{"formula": "cubic MgRh2O4(100)/rhombohedral GeTe(11-20) stack", "xc": "ML-r2SCAN+rVV10", "remark": "this method failed a lab check", "work of separation [J/m2]": 2.22}
{"formula": "Hf2Mn7", "sg": "C2/m", "xc": "ML-DFT-r2SCAN", "ΔEf [eV per atom]": -0.07}
{"formula": "monolayer MoS2 in contact with VSe2", "xc": "ML-r2SCAN+rVV10", "rigid work of separation [J/m2]": 0.31}
{"formula": "glassy Ta0.71P0.29O2.5", "xc": "ML-r2SCAN+rVV10", "remark": "a learned potential made the glass", "mass density (ρ) [g/cm^3]": 5.94}